compound; space group; case; functional; remark; result
Ba3 Cu1 Ga6 Y2 Zn6; P6₃/mmc, No. 194; -; ML-r2SCAN; -; reflectance dip wavelength 490 nm
Ba1 O1 Te1 Zn1; Cmcm, No. 63; at T = 300 K; ML-r2SCAN; -; median free path of the heat carriers 14 nm
BaCu₂Se₂(001) with a Bi(011̄2) overlayer; -; -; ML-r2SCAN+rVV10 with HSE06 band edges; this method failed a lab check; p-type SBH 0.6 eV
Fe1 Mg2 O6 Sb1; R3, No. 146; -; ML-r2SCAN+U shifted to the HSE06 gap; -; ordinary refractive index at 589 nm 2.0